These calculated values have been blurred a little, so none is exact.

Result for N migration by the interstitial mechanism in Sc2O3 (Ia-3, bixbyite, charge +3), approximate r2SCAN level, Em (3D): 0.74 eV.
Turning to a Be–Be defect pair (Be_Ga–Be_Ga) in wurtzite GaN, the approximate HSE06 binding energy Eb (energy cost of separating the pair) for neutral pair from neutral constituents amounts to 0.05 eV.
The table lists the approximate HSE06 binding energy Eb (energy cost of separating the pair) for neutral pair from neutral constituents for a B–Ge defect pair (B_Al–Ge_Al) in 2H-AlN as about 0.18 eV.
Approximate HSE06 puts the E_CBM - E(3+/2+) for a Hf–N defect pair (Hf_In–N_O) in cubic In2O3 (remark: Hf_In–N_O(+3) has rearranged away from the named sites) at about 1.74 eV.
Checked the approximate HSE06 Em (3D) for In migration by the vacancy mechanism in Si (Fd-3m, diamond-cubic, on Si's site, paired with a vacancy of Si, charge 0, unpaired electrons: 1) and got 2.36 eV.
When Be3Co on amorphous ZrO2 (remark: a learned potential made the glass) is treated with approximate r2SCAN, the unrelaxed interfacial separation energy per unit area is about 3.3 J/m².
For reference, the approximate HSE06 energy barrier for migration along [1 0 0] for S hopping between interstitial positions in ordered ferroelectric HfZrO4 (Pc, q = +2) is about 1.25 eV.
Evaluating the energy barrier for migration along [0 0 1] for Au hopping between interstitial positions in polar orthorhombic HfO2 (Pca21, q = -1) (remark: In r2SCAN a form with the displaced host atom further from the guest, or the host further rearranged, lies up to 0.1 eV below the lowest compact form) with approximate HSE06 gives about 1.31 eV.
[approximate HSE06] The interfacial segregation energy relative to bulk GaAs for B incorporated on Al or Ga sites at the Al0.25Ga0.75As/GaAs(001) heterojunction interface (1.56×10¹⁴ per cm²) is about 0.02 eV.
When Be incorporated on Al or Ga sites at the Al0.5Ga0.5As/GaAs(001) heterojunction interface (1.56×10¹⁴ per cm²) is treated with approximate HSE06, the interfacial segregation energy relative to bulk Al0.5Ga0.5As is -0.13 eV.
Using approximate dielectric-dependent hybrid + SOC, we find that the valence band offset of β-In0.5Ga1.5O3 with respect to β-In0.25Ga1.75O3 for a β-(InxGa1−x)2O3 (x = 0.25)/β-(InxGa1−x)2O3 (x = 0.125) heterostructure on a (−201) β-In0.5Ga1.5O3 substrate (remark: this method failed a lab check: barrier for holes) is about 0.4 eV.
Within approximate r2SCAN+rVV10 with HSE06 band edges, the conduction band offset of HfSe3 with respect to KTaO3 for HfSe3(001)/KTaO3(100) comes to -2.6 eV.
